Estimates, from a fitted model

compound | ML-estimated elastic constant C12 [GPa]
Zn0.9Mn0.1P2, 45.8
Zr3As4, 61
S6B2CoRu, 50.0
Mo3Sb6.43Te0.57, 74
Tb2Zr2O7, 106
Zr0.35Cd0.65O2 (space group P42/nmc, No. 137), 118
CeTe0.9Se0.1, 12.4
Ti0.59V0.41, 101
W2SnS8, 15.0
AuHf (space group P4/nmm, No. 129), 141
TmNaF4, 44.0
YbPt13, 188
C0.99B0.01, 125
CaHg3Br5Cl3, 13.6
Fe2.725Sn0.2Sr0.081Mg0.069Al1.9Si3O12, 110
Co0.35Mn0.65, 89